These calculated values have been blurred a little, so none is exact

tetragonal SrTiO₃, pair made of H in an interstitial position and H in an interstitial position (Hᵢ–Hᵢ)
functional: approximate HSE
remark: sensitive to the host's soft mode; the perfect host can distort, which the reference lacks; at or just beyond a band edge in HSE06
E_CBM - E(2+/0): -0.06 eV

hexagonal GaN, pair made of Mn substituting for Ga and O substituting for N (Mn_{Ga}–O_{N})
functional: approximate HSE
E_CBM - E(2+/+): 2.93 eV

wurtzite AlN (P63mc), Hf on Al's site next to interstitial N
functional: approximate HSE
E_CBM - E(2+/+): 4.68 eV

Si-I, pair made of substitutional Bi and the vacancy (Bi_{Si}–Va_{Si})
functional: approximate HSE
remark: at or just beyond a band edge in HSE06
E_CBM - E(-/2-): 0.15 eV

m-HfO₂, pair made of S substituting for O and W substituting for Hf (S_{O}–W_{Hf})
functional: approximate HSE
remark: S_O–W_Hf(+6) may not be converged; the host may rearrange around S_O–W_Hf(+6); a level of S_O–W_Hf may be missing
E_CBM - E(6+/4+): 4.6 eV

sinoite (Si₂N₂O), C substituting for N (C_{N})
functional: approximate HSE
E_CBM - E(+/0): 6.81 eV

4H-SiC, pair made of B substituting for C and B substituting for Si (B_{C}–B_{Si})
functional: approximate HSE
E_CBM - E(-/2-): 1.36 eV

α-SnO (P4/nmm), N on O's site next to a vacancy of Sn
functional: approximate HSE
E_CBM - E(-/3-): 0.79 eV